Estimates, from a fitted model

# ML-estimated Debye temperature [kelvins]; ML-estimated rigidity modulus [GPa]; ML-estimated linear thermal expansion coefficient [10⁻⁶/K]
Ge4 H6 N4 Na2 Ni1 O3 350 20.5 15.4
Sr$_{2}$ZnAs$_{2}$ (strontium zinc arsenide) 270 29.1 14.7
Ce-Au-In-Sn compound CeAuIn$_{0.2}$Sn$_{0.8}$ 210 35.0 15.0
Ir-Ta compound IrTa$_{2}$ (No. 194) 290 102 6.4
Eu$_{2}$CsS$_{3}$ (europium cesium sulfide) 210 22.4 18.6
Ge1 Pr1 Sb1 (No. 186) 260 38.5 13.0
BaGeAl$_{0.04}$Ga$_{0.96}$ (No. 191) 260 34.5 15.2
Nd$_{4}$In$_{0.579}$Co$_{2}$Sn$_{0.386}$Ge$_{4}$ 280 45.3 12.8
CsAgZrS$_{3}$ (cesium silver zirconium sulfide) 210 20.1 18.9
HfH$_{14}$C$_{6}$Ag$_{2}$O$_{2}$F$_{4}$ 220 6.9 25.1
O1 Pt1 Si3 370 58 8.4
LaRh2Ge2 310 63 12.4
B1 Er1 Pd1 270 43.7 10.0
Ca1 Pd1 Si4 420 44.1 11.8
NaGaS$_{2}$ (sodium gallium sulfide) 270 14.7 16.4
Sr-Ta-Ga compound SrTaGa$_{4}$ 300 52 13.9